The numbers that follow are not calculations or measurements: all are machine-learned estimates of what the specified method would give. Some random noise has been added.

For the binding energy (separated minus paired, all defects neutral) of Se occupying one Ge site paired with O occupying one Ge site at nearest-neighbour distance in SiGe, ML-estimated HSE06 yields about 1.4 eV.
The interstitial detachment energy (cost of moving the added interstitial far from the cluster, all species neutral) for a single Ru interstitial bound to a vacancy whose nearest neighbours include three Sn in Si (Fd-3m), according to ML-estimated HSE06, is about 2.40 eV.
The ML-estimated r2SCAN prediction for the segregation energy (dopant energy at the best interface site minus that inside the semiconductor) of Be occupying one Si site at the SiGe(110) face beneath a layer of Al (remark: an idealized interface) is -0.7 eV.
In this work, the energy of segregation (dopant at the optimal interface site minus dopant in the semiconductor) for the Zn interstitial located at the Si(001)/amorphous B0.9Hf0.1O1.55 boundary (remark: an idealized interface; a learned potential made the glass) at the ML-estimated r2SCAN level is -1.1 eV.
Within the ML-estimated r2SCAN approximation, the segregation energy (final minus initial energy as the dopant leaves the semiconductor interior for the best interface site) for an interface between amorphous Zr0.9Y0.1O1.95 and Si(001) containing a substitutional B atom (remark: an idealized interface; a learned potential made the glass) takes the value -0.51 eV.
